Estimates, from a fitted model

For each compound: ML-estimated energy gap [eV]; ML-estimated highest optical phonon frequency [cm⁻¹]; ML-estimated formation enthalpy per atom [eV per atom]; ML-estimated melting point [K]; ML-estimated modulus of rigidity [GPa]
BaNa2P2O7: 6.73 1156 -2.82 1282 26.4
K0.6Li1.4SiIn2Se6: 2.62 467 -0.89 1059 13.9
Al2Ge0.4Si0.6O5: 7.84 1077 -3.19 1926 97
Zr0.25Hf0.75Se2: 1.03 240 -1.47 1641 23.3
NdLuO3 (space group P-3m1, trigonal): 5.32 615 -3.83 2508 77
Cu5Ge2S7: 1.33 382 -0.39 1099 31.1
CeTl2As0.06P1.94S7: 2.34 612 -0.88 1068 13.7
NiC2(SP)2: 1.40 1508 0.06 815 18.9